Estimates for ideal, clean interfaces

anti-K2NiF4-type Ca4Bi2O(001)/tetragonal YPO4(110) was studied in surrogate r²SCAN+rVV10, where its work of separation equals 0.5 J/m².
Within surrogate r²SCAN+rVV10, P6422 TaSi2(0001) on P-3m1 Tm2O2S(0001) (remark: this method failed a lab check: work of separation) is found to have a work of separation of 1.77 J/m².
Within surrogate r²SCAN+rVV10, P4/nmm ZrS(001) on R32 Ni3Se2(11-20) is found to have a work of separation of 1.9 J/m².
the interface between Hf(0001) and Si-terminated FeSi-structured CoSi(111) was studied in surrogate r²SCAN+rVV10 (remark: this method has passed no lab check, and failed one on pairs that react), where its work of separation equals 4.57 J/m².
hexagonal NbB2(0001)/hexagonal Ho(0001) was studied in surrogate r²SCAN+rVV10, where its work of separation equals 4.46 J/m².
trigonal BaMg2P2(0001)/rhombohedral KPrO2(0001) was studied in surrogate r²SCAN+rVV10, where its work of separation equals 0.33 J/m².
Within surrogate r²SCAN+rVV10, Pm-3m MgAg(111) on I4/mmm WSi2(110) is found to have a work of separation of 2.5 J/m².
Within surrogate r²SCAN+rVV10, monoclinic As2S3(010)/trigonal BaMg2P2(0001) is found to have a work of separation of 0.51 J/m².
Within surrogate r²SCAN+rVV10, cubic CoSi2(111)/cubic TiIr3(111) is found to have a work of separation of 4.37 J/m².
Within surrogate r²SCAN+rVV10, P-3m1 ZrS2(0001) on F-43m GaN(110) is found to have a work of separation of 0.44 J/m².
hexagonal MnAs(10-10)/tetragonal Ti2N(110) was studied in surrogate r²SCAN+rVV10, where its work of separation equals 3.22 J/m².
Within surrogate r²SCAN+rVV10, cubic PrH2(111)/orthorhombic Pd3Te2(021) is found to have a work of separation of 2.04 J/m².
Within surrogate r²SCAN+rVV10, the interface between CuZn(110) and B-terminated CuAl2-structured Mo2B(001) (remark: this method has passed no lab check, and failed one on pairs that react) is found to have a work of separation of 3.16 J/m².
monoclinic La2Si2O7(011)/monoclinic TaON(100) was studied in surrogate r²SCAN+rVV10, where its work of separation equals 0.86 J/m².
Fm-3m NbC(100) on Cmcm YSi(001) was studied in surrogate r²SCAN+rVV10, where its work of separation equals 1.48 J/m².
cubic TaC(100)/tetragonal Nb4N5(100) was studied in surrogate r²SCAN+rVV10, where its work of separation equals 1.97 J/m².
cubic RbCl(100)/tetragonal BaTiO3(100) was studied in surrogate r²SCAN+rVV10, where its work of separation equals 0.44 J/m².
Fm-3m ThSe(100) on I41/amd Mg2NF(001) was studied in surrogate r²SCAN+rVV10 (remark: this method failed a lab check: work of separation), where its work of separation equals 1.47 J/m².
Fd-3m YNi2(100) on Fm-3m NaBr(110) was studied in surrogate r²SCAN+rVV10 (remark: this method failed a lab check: work of separation), where its work of separation equals 0.7 J/m².
Fd-3m Si(100) on Fd-3m MgSc2S4(100) was studied in surrogate r²SCAN+rVV10, where its work of separation equals 1.37 J/m².
orthorhombic NiSi(001)/rhombohedral Al2O3(01-12) was studied in surrogate r²SCAN+rVV10 (remark: this method failed a lab check: work of separation), where its work of separation equals 1.53 J/m².
Within surrogate r²SCAN+rVV10, body-centered tetragonal Pa(110)/CuAu-I-type MnPt(101) is found to have a work of separation of 3.84 J/m².
Within surrogate r²SCAN+rVV10, tetragonal TaO2(110)/orthorhombic MgTe2O5(010) (remark: this method failed a lab check: work of separation) is found to have a work of separation of 1.47 J/m².
Within surrogate r²SCAN+rVV10, face-centered cubic Rh(111)/orthorhombic K2PtS2(011) (remark: this method failed a lab check: work of separation) is found to have a work of separation of 1.17 J/m².
Within surrogate r²SCAN+rVV10, tetragonal Ni2B(110)/body-centered cubic W(110) is found to have a work of separation of 5.22 J/m².
Within surrogate r²SCAN+rVV10, orthorhombic Nb2C(011)/rhombohedral PdCoO2(01-12) is found to have a work of separation of 2.79 J/m².
the interface between Pd(001) and Sn-terminated 211 MAX-structured Zr2SnC(0001) was studied in surrogate r²SCAN+rVV10 (remark: this method has passed no lab check, and failed one on pairs that react), where its work of separation equals 4.03 J/m².
Within surrogate r²SCAN+rVV10, tetragonal Ti5Se4(100)/orthorhombic RuB2(110) is found to have a work of separation of 1.87 J/m².
Within surrogate r²SCAN+rVV10, face-centered cubic Rh(110)/orthorhombic Ag3AsS4(010) (remark: this method failed a lab check: work of separation) is found to have a work of separation of 2.54 J/m².
hexagonal Ru(0001)/body-centered cubic Ta(100) was studied in surrogate r²SCAN+rVV10, where its work of separation equals 5.37 J/m².
cubic SrMg(100)/orthorhombic YSi(010) was studied in surrogate r²SCAN+rVV10, where its work of separation equals 1.52 J/m².
body-centered cubic W(110)/B2 NdCd(111) was studied in surrogate r²SCAN+rVV10, where its work of separation equals 3.16 J/m².